Approximate values: calculated results with some random noise added.

Note on substitutional N on the Sb site at the InAs/GaSb(001) interface (1.33×10¹⁴ per cm²): segregation energy (from the interior of GaSb) with approximate HSE06 is about -0.2 eV.
The approximate r²SCAN lowest energy found relative to the nearest pair (charge 0, 3.85 Å apart) for silicon replacing aluminum next to zinc replacing aluminum in corundum (Al₂O₃) is about 0.3 eV.
Using approximate HSE06, we find that the binding energy (positive if they attract) (between neutral defects) for a hydrogen interstitial defect next to a native oxygen interstitial in GaInO₄Zn (P2/m, an ordered alloy) is about 0.30 eV.
Within the approximate r²SCAN approximation, the energy relative to the main interface site (in place of Ga, in the interior of In0.25Ga0.75N) for Mn in place of Ga or In at the interface of In0.25Ga0.75N on GaN(0001) (2.85×10¹⁴ per cm²) (remark: a nearly equal site gives another shift) takes the value 0.01 eV.
The approximate HSE06 value of the binding energy (positive if they attract) (La_Hf(-1) + La_Hf(-1) → La_Hf–La_Hf(-2)) for lanthanum replacing hafnium next to lanthanum replacing hafnium in zircon-type HfO₄Si is -0.49 eV.
Approximate r2SCAN+rVV10 with HSE06 band edges conduction offset (film less substrate) for trigonal Te(101̄0) with an orthorhombic CaMnO₃(001) overlayer: -1.3 eV.
With approximate HSE06, the segregation energy (from the interior of Si0.75Ge0.25) for the Si₀.₇₅Ge₀.₂₅/Si(001) heterojunction with Se on an interfacial Ge or Si site (1.69×10¹⁴ per cm²) (remark: the alloy is an ordered stand-in) is about 0.00 eV.
In the approximate r²SCAN description of diffusion of the Ti_Ta-V_Ta complex in bcc Ta (Im3̄m), the solute-vacancy binding energy (positive if they attract) is about 0.14 eV.
Result for titanium diffusing interstitially in ordered ferroelectric Hf₀.₅Zr₀.₅O₂ (Pc, doubly positive, unpaired electrons: 2) (remark: r2SCAN's barrier changed by +0.37 eV from the smaller supercell to the larger, so it may not be converged in the cell's size; If the spin changes on the way, to 0 unpaired electrons, the barrier in r2SCAN could be as low as 2.49 eV; If the spin changes on the way, to 0 unpaired electrons, the barrier in HSE06 could be as low as 2.69 eV), approximate r²SCAN level, upper bound on the migration barrier (within the (0 1 0) plane): about 2.8 eV.
Entry for Cd incorporated on Al or Ga sites at the Al₀.₅Ga₀.₅As/GaAs(001) heterojunction interface (1.56×10¹⁴ per cm²): approximate r²SCAN segregation energy (from the interior of Al0.5Ga0.5As) = about 0.04 eV.
Within the approximate HSE06 approximation, the migration barrier (in all three dimensions) for bromine diffusing interstitially in ordered zinc blende Si₀.₅Ge₀.₅ (F4̄3m, singly positive) (remark: At the highest saddle the closed shell isn't the lowest electronic state) takes the value 1.31 eV.
According to approximate HSE06 (Ansatz, on a learned potential's structure, mesh ang: 32), the segregation energy per defect for a Σ5(210) GB in Cu with interstitial S at site 1 equals about -1.51 eV.
With exchange and correlation described by approximate r2SCAN (VASP, unrelaxed, k points: 2), the segregation energy from the bulk for the P-doped a-Ti₀.₅₀(Si,Ge)0.50/Si₀.₅Ge₀.₅ interface (sample 15, dopant on Si site 2 of the film, next to 1 Ti, 2 Ge and 2 Si) is about -0.57 eV.
The approximate HSE06 result for the binding energy (positive if they attract) (Fermi level at the valence band's top) of Sn on Si's site next to a vacancy of Si in diamond cubic Si (Fd-3m) is about 1.43 eV.
Question: For a substitutional boron dopant next to a substitutional zinc dopant in Si, what is the transition level above valence band (0/-1) in approximate r²SCAN? Answer: 0.03 eV.
For cubic GeTe(100) with a hexagonal SrCuAs(101̄0) overlayer, approximate r2SCAN+rVV10 with HSE06 band edges gives the valence offset (film less substrate) as 0.78 eV.
If you need the binding energy (positive if they attract) (Hf_Al(+1) + Mg_Al(0) → Hf_Al–Mg_Al(+1)) for hafnium replacing aluminum next to magnesium replacing aluminum in AlN, approximate PBE0 gives about 0.2 eV.
